Estimates, from a fitted model

Columns: ML-estimated band gap [electronvolts]; ML-estimated Debye temperature θ_D [kelvin]; ML-estimated atomic volume Ω [Å³]; ML-estimated melting point [K]; ML-estimated rigidity modulus [GPa]
NiO8P2V2 1.87 529 11.0 1518 59
Rb3S7Sm2YbZn 2.47 235 27 1546 21.7
BiGaMnTe4 0.49 166 31 961 17.0
Ta2Cu3O8 2.53 350 11.9 1671 48.9
NaAs3 1.50 194 26 694 10.2
Ba0.8Zn0.2NdCuSe3 1.88 225 26 1464 26.9
Mg2V0.5Ta0.5N3 (space group Cmc21, No. 36) 2.63 543 12.3 1880 66
NaI0.8F0.2 5.65 186 29 914 10.1